Machine-learning estimates for materials that may not exist.

amorphous La60Y23Hf17 oxynitride with 50% N / ML-r²SCAN+rVV10 (remark: a learned potential made the glass) / density 6.43 g/cm3
glassy hafnium tungsten oxide (Hf0.66W0.34O2.34) / ML-r²SCAN+rVV10 (remark: a learned potential made the glass) / density 7.73 g/cm3
glassy titanium germanium tantalum oxide (Ti0.61Ge0.26Ta0.13O2.065) / ML-r²SCAN+rVV10 (remark: a learned potential made the glass) / density 4.55 g/cm3
glassy In-Ge-O (cation ratio In:Ge = 82:18) / ML-r²SCAN+rVV10 (remark: a learned potential made the glass) / density 6.48 g/cm3
glassy Al31.1Si8.7Hf3.5O28.4N28.4 / ML-r²SCAN+rVV10 (remark: a learned potential made the glass) / density 3.79 g/cm3
glassy tantalum lutetium bismuth oxide (Ta0.59Lu0.36Bi0.05O2.09) / ML-r²SCAN+rVV10 (remark: a learned potential made the glass) / density 8.44 g/cm3
amorphous Fe56B23Zr21 / ML-DFT (r2SCAN) (remark: a learned potential made the glass) / density 7.00 g/cm3
amorphous Ni88P12 oxide / ML-r²SCAN+rVV10 (remark: a learned potential made the glass) / density 5.08 g/cm3
glassy Y36.4Ba4.5B4O34.7N20.4 / ML-r²SCAN+rVV10 (remark: a learned potential made the glass) / density 4.97 g/cm3
glassy aluminum silicon lanthanum phosphorus oxide (Al0.42Si0.23La0.18P0.17O1.785) / ML-r²SCAN+rVV10 (remark: a learned potential made the glass) / density 3.46 g/cm3
glassy Se-S-Zr (25 at.% S and 6 at.% Zr, balance Se) / ML-r²SCAN+rVV10 (remark: a learned potential made the glass) / density 3.75 g/cm3
amorphous Mo62La26B12 oxynitride with 45% N / ML-r²SCAN+rVV10 (remark: a learned potential made the glass) / density 5.68 g/cm3